ML-DFT-r2SCAN predicts that Be4SiN4 [P2/m, monoclinic] has an effective mass of a hole (m*h) of 1.22 m_0. ML-r2SCAN+rVV10 predicts that Ca2BaSb2 [P-3m1, trigonal] has an effective mass of a hole (m*h) of 1.13 m_0. ML-r2SCAN+rVV10 gives N12H12Cu2Hf4S4 [P21/c, monoclinic] an effective mass of a hole (m*h) of 4.7 m_0. ML-DFT-r2SCAN gives MnNa4Ge2S7 [Cc, monoclinic] an effective mass of a hole (m*h) of 10.0 m_0. ML-r2SCAN+rVV10 gives S17H13PO3 [P-1] an effective mass of a hole (m*h) of 8.9 m_0. ML-r2SCAN+rVV10 gives SnGa4P2Se [I-42m, tetragonal] an effective mass of a hole (m*h) of 0.40 m_0. ML-r2SCAN+U predicts that KCr3O7 [C2] has an effective mass of a hole (m*h) of 7.7 m_0. ML-r2SCAN+rVV10 predicts that PdCsRbCl6 [P3, trigonal] has an effective mass of a hole (m*h) of 10.7 m_0. ML-r2SCAN+rVV10 gives SrGa2Sn4Se5S3 [Pmmn] an effective mass of a hole (m*h) of 0.54 m_0. ML-r2SCAN+rVV10 predicts that Cs3SmSb2 [Pccm] has an effective mass of a hole (m*h) of 0.99 m_0. ML-r2SCAN+rVV10 gives Al2AgLiSe4 [I-4, tetragonal] an effective mass of a hole (m*h) of 1.72 m_0. ML-DFT-r2SCAN predicts that GeNpS3 [Cmcm, orthorhombic] has an effective mass of a hole (m*h) of 0.97 m_0. ML-r2SCAN+rVV10 predicts that Pt5H6N2O4 [C2/c, monoclinic] has an effective mass of a hole (m*h) of 1.39 m_0. ML-r2SCAN+U+rVV10 gives GdTlCs2I6 [Fm-3m, cubic] an effective mass of a hole (m*h) of 0.71 m_0. ML-HSE06 with spin-orbit coupling where it matters, averaged at 300 K, over all directions gives Rh2Te2IBr [I4/mmm, tetragonal] an avg. mh* at the HSE06 level of 0.78 m_0. ML-r2SCAN+U predicts that MgNa2O2F [C2/m, monoclinic] has an effective mass of a hole (m*h) of 4.9 m_0. ML-r2SCAN+rVV10 gives Fr2K5O2Br3 [I4/mmm] an effective mass of a hole (m*h) of 1.78 m_0. ML-r2SCAN+rVV10 predicts that C22H24La2O16 [P-1] has an effective mass of a hole (m*h) of 11.2 m_0. ML-r2SCAN+U gives MnNiO2F2 [Cmmm, orthorhombic] an effective mass of a hole (m*h) of 2.10 m_0. an ML model of a calculation of effective masses (r2SCAN on HSE06's structure, without spin-orbit coupling) predicts that MgSc2SnN4 [I-42m] has a ⟨mh*⟩ of 1.74 m_0. ML-DFT-r2SCAN predicts that BaGa2O7B2 [R32, rhombohedral] has an effective mass of a hole (m*h) of 11.6 m_0. ML-HSE06 with spin-orbit coupling where it matters, averaged at 300 K, over all directions predicts that Sr2RbPO [P4/mmm, tetragonal] (carriers: both) has an avg. mh* at the HSE06 level of 0.39 m_0. ML-r2SCAN+rVV10 predicts that C2S4O6F4 [P21/c, monoclinic] has an effective mass of a hole (m*h) of 8.6 m_0. ML-r2SCAN+rVV10 predicts that CdZn8MgTe10 [P63/mmc, hexagonal] has an effective mass of a hole (m*h) of 0.65 m_0. ML-r2SCAN+U gives VNiZnO4 [C2221, orthorhombic] an effective mass of a hole (m*h) of 8.9 m_0. ML-r2SCAN+rVV10 gives Ba2HoInSe5 [Cmc21] an effective mass of a hole (m*h) of 1.02 m_0. ML-r2SCAN+rVV10 predicts that C6Ta2F4 [Cm, monoclinic] has an effective mass of a hole (m*h) of 2.84 m_0. ML-DFT-r2SCAN predicts that LiSrAsO4 [Cmcm] has an effective mass of a hole (m*h) of 2.65 m_0. ML-DFT-r2SCAN predicts that Ti3Th2C3O16 [P-1, triclinic] has an effective mass of a hole (m*h) of 6.3 m_0. ML-DFT-r2SCAN gives RhAgF4 [Cmmm, orthorhombic] an effective mass of a hole (m*h) of 2.78 m_0. ML-r2SCAN+rVV10 gives Ba2AlSiP [P21/m] an effective mass of a hole (m*h) of 0.35 m_0. ML-DFT-r2SCAN predicts that Sc3SbO7 [P212121, orthorhombic] has an effective mass of a hole (m*h) of 4.2 m_0.